Surrogate-model predictions for real and hypothetical materials (not simulated directly).

With ML-r²SCAN, we obtain for TiTe on Si(111) an interface energy E$_{int}$ of 0.53 J m-2. Calculations on SnP$_{3}$ deposited on CdSe(10$\bar{1}$0) with ML-r²SCAN yield an interface energy E$_{int}$ of 0.58 J m-2. With ML-r²SCAN, we obtain for LaZn deposited on Si(100), with Ca segregation an interface energy E$_{int}$ of -0.51 J m-2. Calculations on Hf$_{2}$Ga$_{3}$ deposited on 4H-SiC(000$\bar{1}$) with ML-r²SCAN yield an interface energy E$_{int}$ of 1.72 J m-2. Calculations on Zn deposited on 6H-SiC(000$\bar{1}$) with ML-r²SCAN yield an interface energy E$_{int}$ of 1.64 J m-2. With ML-r²SCAN, we obtain for La$_{2}$Sn$_{5}$ deposited on AlN(10$\bar{1}$0) an interface energy E$_{int}$ of 1.42 J m-2. With ML-r²SCAN, we obtain for Ti5Sn3 on InAs(001) an interface energy E$_{int}$ of -0.14 J m-2. With ML-r²SCAN, we obtain for Er$_{2}$Pt deposited on Ge(111) an interface energy E$_{int}$ of -0.51 J m-2. With ML-r²SCAN, we obtain for Lu$_{3}$Si$_{5}$ deposited on Cd$_{2}$SeTe(001) an interface energy E$_{int}$ of -0.30 J m-2. With ML-r²SCAN, we obtain for Fe$_{3}$Si deposited on SiGe(100) an interface energy E$_{int}$ of 2.19 J m-2. With ML-r²SCAN, we obtain for HfSi deposited on InGaP$_{2}$(110) an interface energy E$_{int}$ of 0.69 J m-2. With ML-r²SCAN, we obtain for TiIr$_{3}$ deposited on InGaP$_{2}$(110) an interface energy E$_{int}$ of 0.52 J m-2.